ML-r²SCAN gives monoclinic Ba₂(SO₅)(SO₃) [Pm] an estimated band gap of 6.36 eV.
ML-r²SCAN+rVV10 gives orthorhombic Sc₄As₃Te [Cmmm] an estimated band gap of 0.00 eV.
ML-r²SCAN+rVV10 predicts that monoclinic Rb₂PbZrS₄ [P2/m] has an estimated band gap of 0.76 eV.
ML-r²SCAN predicts that tetragonal Ca₂Pt₄Ga₃As [P4̄m2] has an estimated band gap of 0.00 eV.